Rough figures, taken from calculations and perturbed at random.

Question: For 1L-MgPSe3/1L-GaTe, what is the conduction band offset E_c(top layer) − E_c(bottom layer) in approximate r²SCAN+rVV10 with HSE06 band edges? Answer: about -0.3 eV.
For reference, the approximate r²SCAN+rVV10 with HSE06 band edges conduction band offset E_c(top layer) − E_c(bottom layer) for 1L-PtSSe/1L-WSe2 is about -0.2 eV.
The short answer is that the approximate r²SCAN+rVV10 with HSE06 band edges conduction band offset E_c(top layer) − E_c(bottom layer) for 1L-BiTeBr/1L-BiI3 is -0.70 eV.
The approximate r²SCAN+rVV10 with HSE06 band edges prediction for the conduction band offset E_c(top layer) − E_c(bottom layer) of MoSeTe on CdI2 is about 0.16 eV.
Note on 1L-MoSTe/1L-PtSeTe: conduction band offset E_c(top layer) − E_c(bottom layer) with approximate r²SCAN+rVV10 with HSE06 band edges is about 0.6 eV.
Within the approximate r²SCAN+rVV10 with HSE06 band edges approximation, the conduction band offset E_c(top layer) − E_c(bottom layer) for 1L-SnSe2/1L-GeI2 takes the value about -1.88 eV.
Question: For PbO on BN, what is the conduction band offset E_c(top layer) − E_c(bottom layer) in approximate r²SCAN+rVV10 with HSE06 band edges? Answer: -0.34 eV.
If approximate r²SCAN+rVV10 with HSE06 band edges is used for 1L-CdBr2/1L-W0.25Mo0.75Se2, the resulting conduction band offset E_c(top layer) − E_c(bottom layer) is 0.1 eV.
Approximate r²SCAN+rVV10 with HSE06 band edges puts the conduction band offset E_c(top layer) − E_c(bottom layer) for GaSe on ZrNBr at 1.4 eV.
Method: approximate r²SCAN+rVV10 with HSE06 band edges; property: conduction band offset E_c(top layer) − E_c(bottom layer); structure: 1L-CF/1L-WS2; value: -0.23 eV.
Within the approximate r²SCAN+rVV10 with HSE06 band edges approximation, the conduction band offset E_c(top layer) − E_c(bottom layer) for HfSSe on MoSeTe (remark: unreliable, as it has next to no gap) takes the value -1.25 eV.
For 1L-ZrSSe/1L-SnS (remark: unreliable, as it has next to no gap), approximate r²SCAN+rVV10 with HSE06 band edges gives the conduction band offset E_c(top layer) − E_c(bottom layer) as about -1.80 eV.
With exchange and correlation described by approximate r²SCAN+rVV10 with HSE06 band edges, the conduction band offset E_c(top layer) − E_c(bottom layer) for 1L-MoS2/1L-GaSe is -0.78 eV.
Note on Bi2Te2S on GeBi2Te4: conduction band offset E_c(top layer) − E_c(bottom layer) with approximate r²SCAN+rVV10 with HSE06 band edges is 0.0 eV.
According to approximate r²SCAN+rVV10 with HSE06 band edges, the conduction band offset E_c(top layer) − E_c(bottom layer) for 1L-WSeS/1L-GaSe equals -0.8 eV.
With exchange and correlation described by approximate r²SCAN+rVV10 with HSE06 band edges, the conduction band offset E_c(top layer) − E_c(bottom layer) for LaOBr on MoS2 is about 1.61 eV.
We report the approximate r²SCAN+rVV10 with HSE06 band edges conduction band offset E_c(top layer) − E_c(bottom layer) for 1L-ZrSe2/1L-SnS2 as 0.0 eV.
The approximate r²SCAN+rVV10 with HSE06 band edges data give the conduction band offset E_c(top layer) − E_c(bottom layer) for 1L-W0.75Mo0.25Te2/1L-MoSeS as 0.92 eV.
